Crystal	Symmetry	Method	Result
monolayer PdSe2 on Al(100)	-	ML-r2SCAN+rVV10	ideal work of separation (unrelaxed) 3.68 J m⁻²
La₈Ni₁₅Os₂W₃	No. 139	ML-r2SCAN	estimated E_gap 0.00 eV